These calculated values have been blurred a little, so none is exact.

The short answer is that the approximate hybrid DFT (HSE06) impurity energy at the interface relative to the Ge interior for Al_Ge at the GaAs/Ge(001) heterointerface (1.55×10¹⁴ per cm²) is about -0.74 eV.
The predicted impurity energy at the interface relative to the Si interior for S in place of Ge or Si at the interface of Ge on Si(001) (1.69×10¹⁴ per cm²), using approximate hybrid DFT (HSE06), is -0.04 eV.
Turning to interfacial O_i in GaAs/Ge(001) (0.78×10¹⁴ per cm²) (remark: a nearly equal site gives another shift), the approximate DFT (r2SCAN) impurity energy at the interface relative to the Ge interior amounts to -0.1 eV.
Note that the approximate DFT (r2SCAN) dopant energy at the interface relative to that in bulk GaAs for Be replacing Ga or In at the interface of In0.5Ga0.5P grown on GaAs(001) (1.56×10¹⁴ per cm²) is -0.1 eV.
According to approximate hybrid DFT (HSE06), the impurity energy at the interface relative to the Si interior for interfacial Br_i in Si0.75Ge0.25/Si(110) (1.19×10¹⁴ per cm²) (remark: another sort of site lies lower; the alloy is an ordered stand-in) equals -0.03 eV.
Next is F as an interstitial at the interface of Si0.5Ge0.5 on Ge(001) (1.55×10¹⁴ per cm²) (remark: the alloy is an ordered stand-in), where approximate hybrid DFT (HSE06) puts the impurity energy at the interface relative to the Ge interior at about -0.3 eV.
Next is Sb in place of Ge or Si at the interface of Si0.5Ge0.5 on Si(001) (0.84×10¹⁴ per cm²) (remark: the alloy is an ordered stand-in), where approximate DFT (r2SCAN) puts the dopant energy at the interface relative to that in bulk Si0.5Ge0.5 at about -0.02 eV.
For Na as an interstitial at the interface of Ge on Si(001) (1.69×10¹⁴ per cm²), the impurity energy at the interface relative to the Ge interior expected from approximate hybrid DFT (HSE06) is -0.09 eV.
Applied to Sb replacing As or P at the interface of In0.5Ga0.5P grown on GaAs(001) (1.56×10¹⁴ per cm²), approximate hybrid DFT (HSE06) gives the dopant energy at the interface relative to that in bulk In0.5Ga0.5P as about -0.1 eV.
When Mg substituting for Ge or Si at the Si/Si0.75Ge0.25(001) interface (1.66×10¹⁴ per cm²) (remark: the alloy is an ordered stand-in) is treated with approximate hybrid DFT (HSE06), the impurity energy at the interface relative to the Si interior is -0.22 eV.
The approximate DFT (r2SCAN) result for the dopant energy at the interface relative to that in bulk In0.5Ga0.5As of the copper interstitial at the interface between In0.5Al0.5As and the In0.5Ga0.5As(001) substrate (0.72×10¹⁴ per cm²) is about 0.00 eV.
Here the dopant energy at the interface relative to that in bulk In0.5Ga0.5As for S in place of As at the interface of In0.5Al0.5As on In0.5Ga0.5As(001) (1.44×10¹⁴ per cm²) is given by approximate hybrid DFT (HSE06) as -0.05 eV.
